Values estimated by a neural network for materials that may not exist

* Mn₄Si₃Ge₃Pd₁₂ in I4mm, #107: ML-r2SCAN meta-GGA largest principal plasma frequency 4.0 eV
* intermetallic Y₂PbBi₄ in I4/mmm, #139: ML-r²SCAN+rVV10 reflectivity for light of wavelength 633 nm 63 %
* Mg5Pd4Sn in P4/mmm: ML-r2SCAN meta-GGA imaginary dielectric function ε_2 (interband only) at 2 eV 11
* cesium rubidium cadmium fluoride Cs₃RbCd₂F₉ in P-3m1, #164: ML-r2SCAN meta-GGA largest principal plasma frequency 0.6 eV
* In₂CdSbO₆ in I4/m, #87: ML-r2SCAN meta-GGA spectral width of the hyperbolic regime 0.07 eV
* CsK2H3 in P-3m1: ML-r²SCAN+rVV10 m_h* along c 1.0 m_0
* manganese aluminum tin germanide Mn₄AlSnGe in P4/nmm, #129: ML-r2SCAN meta-GGA absolute value of the spin polarization at E_F 1 %
* AcLaSb2Te6 in Cc: ML-r²SCAN+rVV10 B/G 1.9